# Machine-learning estimates for materials that may not exist (not simulated directly)

1. In₀.₁₈₇₅Al₀.₈₁₂₅As₀.₆₂₅Sb₀.₃₇₅/Mg₀.₆₂₅Cd₀.₃₇₅Se interface on a (001) GaSb substrate: ML-HSE06+SOC (remark: this method failed a lab check) VBM of the first layer relative to the second layer 1.49 eV
2. InSb₀.₅P₀.₅/In₀.₈₁₂₅Ga₀.₁₈₇₅As₀.₈₁₂₅Sb₀.₁₈₇₅ interface on a (110) CdSe substrate: ML-HSE06+SOC (remark: this method failed a lab check) VBM of the first layer relative to the second layer 0.11 eV